Task: estimate the ML model of a dielectric-dependent hybrid with spin–orbit coupling result for the interface of β-Ga2O3 with β-In0.5Ga1.5O3, strained to β-Al0.25Ga1.75O3 (−201) (remark: this method failed a lab check).
Answer: valence band step from β-In0.5Ga1.5O3 to β-Ga2O3 -0.34 eV

Task: estimate the ML model of a dielectric-dependent hybrid with spin–orbit coupling result for the interface of β-Al0.5In0.25Ga1.25O3 with β-Al1.5In0.25Ga0.25O3, strained to β-Al1.25Ga0.75O3 (−201) (remark: this method failed a lab check).
Answer: valence band step from β-Al1.5In0.25Ga0.25O3 to β-Al0.5In0.25Ga1.25O3 0.35 eV

Q: What does an ML model of a dielectric-dependent hybrid with spin–orbit coupling give for the interface of β-Al0.75Ga1.25O3 with β-Al1.25Ga0.75O3, strained to β-Al1.25In0.25Ga0.5O3 (010) (remark: this method failed a lab check)?
A: The valence band step from β-Al1.25Ga0.75O3 to β-Al0.75Ga1.25O3 is 0.09 eV.

Task: estimate the ML model of a dielectric-dependent hybrid with spin–orbit coupling result for the interface of β-AlIn0.25Ga0.75O3 with β-Al0.5In0.25Ga1.25O3, strained to β-Al0.25Ga1.75O3 (−201) (remark: this method failed a lab check).
Answer: valence band step from β-Al0.5In0.25Ga1.25O3 to β-AlIn0.25Ga0.75O3 -0.21 eV

Task: estimate the ML model of a dielectric-dependent hybrid with spin–orbit coupling result for SrGeO3/CaSnO3 on La0.5Bi0.5GaO3(001) (remark: this method failed a lab check).
Answer: valence band step from CaSnO3 to SrGeO3 0.81 eV

Task: estimate the ML model of a dielectric-dependent hybrid with spin–orbit coupling result for the interface of β-Al0.25Ga1.75O3 with β-Ga2O3, strained to β-Al1.25Ga0.75O3 (010) (remark: this method failed a lab check).
Answer: valence band step from β-Ga2O3 to β-Al0.25Ga1.75O3 0.04 eV

Q: What does an ML model of a dielectric-dependent hybrid with spin–orbit coupling give for the interface of β-Al0.75In0.5Ga0.75O3 with β-Al1.5Ga0.5O3, strained to β-Al0.75In0.5Ga0.75O3 (001) (remark: this method failed a lab check)?
A: The valence band step from β-Al1.5Ga0.5O3 to β-Al0.75In0.5Ga0.75O3 is 0.33 eV.

Q: What does an ML model of a dielectric-dependent hybrid with spin–orbit coupling give for KTaO3/Ba0.5Pb0.5SnO3 on BaSnO3(001) (remark: this method failed a lab check)?
A: The valence band step from Ba0.5Pb0.5SnO3 to KTaO3 is 0.09 eV.

Q: What does an ML model of a dielectric-dependent hybrid with spin–orbit coupling give for the interface of β-AlIn0.5Ga0.5O3 with β-In0.5Ga1.5O3, strained to β-Al0.5Ga1.5O3 (010) (remark: this method failed a lab check)?
A: The valence band step from β-In0.5Ga1.5O3 to β-AlIn0.5Ga0.5O3 is -0.09 eV.

Task: estimate the ML model of a dielectric-dependent hybrid with spin–orbit coupling result for the interface of BiSc0.5Lu0.5O3 with SrGeO3, strained to GdScO3 (001) (remark: this method failed a lab check).
Answer: valence band step from SrGeO3 to BiSc0.5Lu0.5O3 0.87 eV

Task: estimate the ML model of a dielectric-dependent hybrid with spin–orbit coupling result for BaTiO3/La0.5Y0.5Ga0.25Sc0.75O3 on KTaO3(001) (remark: this method failed a lab check).
Answer: valence band step from La0.5Y0.5Ga0.25Sc0.75O3 to BaTiO3 0.28 eV

Task: estimate the ML model of a dielectric-dependent hybrid with spin–orbit coupling result for the interface of KTa0.25Nb0.75O3 with LaSc0.5Lu0.5O3, strained to NdGaO3 (001) (remark: this method failed a lab check).
Answer: valence band step from LaSc0.5Lu0.5O3 to KTa0.25Nb0.75O3 -0.54 eV

Task: estimate the ML model of a dielectric-dependent hybrid with spin–orbit coupling result for the interface of Sr0.5Ca0.5ZrO3 with PbHfO3, strained to BaZr0.75Sn0.25O3 (001) (remark: this method failed a lab check).
Answer: valence band step from PbHfO3 to Sr0.5Ca0.5ZrO3 -1.15 eV

Task: estimate the ML model of a dielectric-dependent hybrid with spin–orbit coupling result for LaScO3/YSc0.5Lu0.5O3 on SrTiO3(001) (remark: this method failed a lab check).
Answer: valence band step from YSc0.5Lu0.5O3 to LaScO3 -0.26 eV

Task: estimate the ML model of a dielectric-dependent hybrid with spin–orbit coupling result for CaHfO3/NaNbO3 on PrScO3(001) (remark: this method failed a lab check).
Answer: valence band step from NaNbO3 to CaHfO3 -0.57 eV

Task: estimate the ML model of a dielectric-dependent hybrid with spin–orbit coupling result for the interface of PbHfO3 with SrZrO3, strained to Sr0.5Pb0.5ZrO3 (001) (remark: this method failed a lab check).
Answer: valence band step from SrZrO3 to PbHfO3 1.21 eV